Estimated by a model fitted to DFT

Formula & Space group & System & Functional & Remark & Result \\
\hline
cubic BN & - & Hf on B's site next to Re on B's site & surrogate HSE06 & shallow levels aren't counted & +2/+1 thermodynamic level (from VBM) 2.93 eV \\
antiferrodistortive SrTiO3 & - & complex of Sc at a site normally held by Ti and the Li_Sr substitutional defect at nearest-neighbour separation & ML-estimated HSE06 & - & binding energy (positive if they attract) (between neutral defects) 0.32 eV \\
In0.5Ga0.5As, with In and Ga in alternate (001) planes (the real alloy is mostly random) & - & mobile interstitial Pt in the 0 charge state & estimated r2SCAN & - & migration enthalpy 0.52 eV \\
quartz-type GeO2 & - & diffusing H interstitials [-1] & ML-predicted r2SCAN & - & migration barrier 0.59 eV \\
zinc-blende GaAs & F-43m & nearest-neighbor pair of a Li_i interstitial and a Cr atom at an interstitial site & ML-estimated HSE06 & - & energy lowering upon pairing, Cr_i(+1) + Li_i(+1) → Cr_i–Li_i(+2) -0.14 eV \\
wurtzite ZnO & - & Y occupying one Zn site and one C atom in place of a host O atom side by side & ML-predicted HSE06 & shallow levels aren't counted & ε(+4/+3) − E_V 0.12 eV \\
MgO & Fm-3m & C_Mg-Na_Mg complex & ML-predicted HSE06 & - & binding energy (positive if they attract) (C_Mg(0) + Na_Mg(-1) → C_Mg–Na_Mg(-1)) 0.42 eV \\
rutile (TiO2) & - & Hf on Ti's site next to a vacancy of O & estimated HSE06 & - & fixed-charge binding energy (q = +1) -0.23 eV \\
zinc-blende GaP & - & N(i), q = +1 & ML-predicted r2SCAN & - & migration energy 1.48 eV \\
SiC & P63mc & phosphorus migration by the interstitial mechanism, 4H, charge 0 & ML-predicted r2SCAN & - & rate-limiting migration barrier 1.52 eV \\
α-Al2O3 & - & Cl_O-Li_Al pair & estimated HSE06 & - & fixed-charge binding energy for Cl_O(+1) + Li_Al(0) → Cl_O–Li_Al(+1) 1.72 eV \\
HfO2 & - & N on interstitial sites, q = -1, monoclinic & ML-predicted r2SCAN & - & migration barrier 2.1 eV \\